{"formula": "C2 N5 Nb2 Ta1 Ti4", "sg": "R-3m, rhombohedral", "xc": "ML-r2SCAN meta-GGA", "E_f [eV per atom]": -1.5}
{"formula": "InSeI", "sg": "Pnma", "xc": "ML-HSE06 hybrid DFT", "predicted bandgap energy [eV]": 2.3}
{"formula": "Y5Pd2Mo4 intermetallic", "sg": "P21, monoclinic", "xc": "ML-r2SCAN meta-GGA", "B_0 [GPa]": 93}
{"formula": "Al4 As2 Ge1 Se1", "sg": "I-4, tetragonal", "xc": "ML-r2SCAN meta-GGA", "hole mass [m₀]": 0.6}